Machine-learning estimates, not calculations

Q: What does estimated r2SCAN+rVV10 give for cubic La<sub>2</sub>Hf<sub>2</sub>O<sub>7</sub> (110) deposited on cubic CsH (110)?
A: The ideal work of separation is 0.53 J/m².

Q: What does estimated r2SCAN+rVV10 give for orthorhombic SrRuO<sub>3</sub> (010) deposited on tetragonal Hf<sub>5</sub>Te<sub>4</sub> (110)?
A: The ideal work of separation is 2.12 J/m².

Q: What does estimated r2SCAN+rVV10 give for cubic ScAs (100) deposited on orthorhombic CuSe<sub>2</sub> (001)?
A: The ideal work of separation is 0.94 J/m².

Q: What does estimated r2SCAN+rVV10 give for Fm-3m Rh(110) on I4/mmm La2BiO2(101)?
A: The ideal work of separation is 2.6 J/m².

Q: What does estimated r2SCAN+rVV10 give for cubic ZnSe (110) deposited on orthorhombic SrGd<sub>2</sub>O<sub>4</sub> (001)?
A: The ideal work of separation is 0.59 J/m².

Task: estimate the estimated r2SCAN+rVV10 result for cubic MgCu<sub>2</sub> (111) deposited on TiSi<sub>2</sub> (010) [Cmcm].
Answer: ideal work of separation 3.2 J/m²

Task: estimate the estimated r2SCAN+rVV10 result for W (111) [Pm-3n] deposited on cubic Nb<sub>3</sub>Au (100).
Answer: ideal work of separation 5.59 J/m²

Q: What does estimated r2SCAN+rVV10 give for Pd (111) deposited on MgWO<sub>4</sub> (010) (remark: this method failed a lab check: a work of adhesion's change between two substrates)?
A: The ideal work of separation is 0.89 J/m².

Task: estimate the estimated r2SCAN+rVV10 result for Im-3m Ta(100) on P-3m1 Pr2O2Se(01-11) (remark: this method failed a lab check: work of separation).
Answer: ideal work of separation 1.88 J/m²

Q: What does estimated r2SCAN+rVV10 give for TiSi<sub>2</sub> (111) [Fddd] deposited on cubic TiRe (111)?
A: The ideal work of separation is 5.51 J/m².

Task: estimate the estimated r2SCAN+rVV10 result for cubic Cu (111) deposited on cubic Ir (110).
Answer: ideal work of separation 4.32 J/m²

Q: What does estimated r2SCAN+rVV10 give for orthorhombic NiB (111) deposited on hexagonal Hf<sub>5</sub>Si<sub>3</sub> (10-10)?
A: The ideal work of separation is 4.2 J/m².

Task: estimate the estimated r2SCAN+rVV10 result for Fm-3m Pd(111) on Pnma Ni2Ge(100).
Answer: ideal work of separation 3.43 J/m²

Task: estimate the estimated r2SCAN+rVV10 result for Imma BaPbO3(001) on Imma NiFe2O4(100) [spinel (110)].
Answer: ideal work of separation 2.64 J/m²

Q: What does estimated r2SCAN+rVV10 give for Cu<sub>3</sub>Au (111) deposited on Mo-terminated SrMoO<sub>3</sub> (001) (remark: this method has passed no lab check, and failed one on pairs that react)?
A: The ideal work of separation is 1.63 J/m².

Task: estimate the estimated r2SCAN+rVV10 result for hexagonal Mg (10-11) deposited on trigonal HfSe<sub>2</sub> (0001) (remark: this method failed a lab check: work of separation).
Answer: ideal work of separation 0.62 J/m²

Q: What does estimated r2SCAN+rVV10 give for P42/mnm Ti2N(111) on P4/mbm Nb3Si2(100)?
A: The ideal work of separation is 3.63 J/m².

Task: estimate the estimated r2SCAN+rVV10 result for cubic Ir (111) deposited on cubic RbBr (100) (remark: this method failed a lab check: work of separation).
Answer: ideal work of separation 0.53 J/m²

Task: estimate the estimated r2SCAN+rVV10 result for rhombohedral NaInSe<sub>2</sub> (10-14) deposited on cubic Li<sub>2</sub>S (110).
Answer: ideal work of separation 0.68 J/m²

Q: What does estimated r2SCAN+rVV10 give for hexagonal Ti<sub>3</sub>SiC<sub>2</sub> (0001) deposited on cubic Nb (110)?
A: The ideal work of separation is 4.79 J/m².

Task: estimate the estimated r2SCAN+rVV10 result for cubic BaNbO<sub>3</sub> (100) deposited on orthorhombic CuTe (001).
Answer: ideal work of separation 1.24 J/m²

Task: estimate the estimated r2SCAN+rVV10 result for cubic Pt (110) deposited on cubic CsPbCl<sub>3</sub> (100) (remark: this method failed a lab check: work of separation).
Answer: ideal work of separation 1.2 J/m²

Q: What does estimated r2SCAN+rVV10 give for orthorhombic Sr<sub>3</sub>As<sub>4</sub> (110) deposited on orthorhombic Mg<sub>2</sub>SiO<sub>4</sub> (101)?
A: The ideal work of separation is 1.43 J/m².

Task: estimate the estimated r2SCAN+rVV10 result for P6422 TaSi2(0001) on Fm-3m Rb2Se(111) (remark: this method failed a lab check: work of separation).
Answer: ideal work of separation 0.47 J/m²

Task: estimate the estimated r2SCAN+rVV10 result for I41md TaP(001) on Fd-3m ZnAl2S4(100) (remark: this method failed a lab check: work of separation).
Answer: ideal work of separation 2.46 J/m²

Q: What does estimated r2SCAN+rVV10 give for hexagonal Re (10-10) deposited on cubic FeCo (110)?
A: The ideal work of separation is 4.51 J/m².

Q: What does estimated r2SCAN+rVV10 give for hexagonal Zr (10-10) deposited on cubic HfW<sub>2</sub> (111)?
A: The ideal work of separation is 5.86 J/m².

Task: estimate the estimated r2SCAN+rVV10 result for Sr (001) deposited on HfC (001) (remark: this method has passed no lab check, and failed one on pairs that react).
Answer: ideal work of separation 1.24 J/m²

Q: What does estimated r2SCAN+rVV10 give for Ba (110) deposited on Y<sub>2</sub>Si<sub>2</sub>O<sub>7</sub> (110) (remark: this method failed a lab check: a work of adhesion's change between two substrates)?
A: The ideal work of separation is 0.81 J/m².

Q: What does estimated r2SCAN+rVV10 give for P-6m2 TaN(10-10) on Pm-3m NbIr3(111)?
A: The ideal work of separation is 2.59 J/m².

Q: What does estimated r2SCAN+rVV10 give for hexagonal Mg (10-10) deposited on trigonal CaZn<sub>2</sub>P<sub>2</sub> (0001) (remark: this method failed a lab check: work of separation)?
A: The ideal work of separation is 0.96 J/m².

Q: What does estimated r2SCAN+rVV10 give for I4/mmm HfH2(112) on Pn-3m SiC2N4(100) (remark: this method failed a lab check: work of separation)?
A: The ideal work of separation is 2.23 J/m².